Estimates, from a fitted model

For each compound: ML-estimated lattice parameter a [ångströms]; ML-estimated formation enthalpy [eV/at.]
CsCoTe2 (I-4m2): 4.64, -0.56
Mn4CeSb12 (Im-3): 8.7, -0.28